Estimated by a model fitted to DFT

Ag (100) [Fm3̄m] on NbSe₂ (0001) [P6₃/mmc]
functional: ML-estimated r2SCAN+rVV10
work of separation (WoS): 1.25 J/m²

Cmcm YSi(111) on Fm-3m Co2FeAl(110)
functional: ML-estimated r2SCAN+rVV10
work of separation (WoS): 2.82 J/m²